ML-r2SCAN meta-GGA gives Zn2(Se2O5)(SeO3) [R3m] an elastic tensor component C$_{13}$ of 35 GPa.

ML-r2SCAN meta-GGA predicts that YCrSb [Pnma] has an elastic tensor component C$_{13}$ of 41 GPa.

ML-r2SCAN meta-GGA predicts that MgNiCu [Cmcm, orthorhombic] has an elastic tensor component C$_{13}$ of 83 GPa.

ML-r²SCAN+rVV10 gives AgMg$_2$SnSe$_4$ [I$\bar{4}$2m, tetragonal] an elastic tensor component C$_{13}$ of 41 GPa.

ML-r²SCAN+rVV10 gives H$_6$Ru$_3$S$_2$BrO$_3$ [P$\bar{1}$, triclinic] an elastic tensor component C$_{13}$ of 22 GPa.

ML-r2SCAN meta-GGA gives Rb$_2$Tl$_3$Ag$_2$Pb$_3$F$_{23}$ [I$\bar{4}$m2, tetragonal] an elastic tensor component C$_{13}$ of 36 GPa.

ML-r2SCAN meta-GGA gives Ba3Pd4Sn4 [Immm] an elastic tensor component C$_{13}$ of 49 GPa.

ML-r²SCAN+U gives TiLa$_2$Pd$_2$O$_7$ [I4/mmm, tetragonal] an elastic tensor component C$_{13}$ of 102 GPa.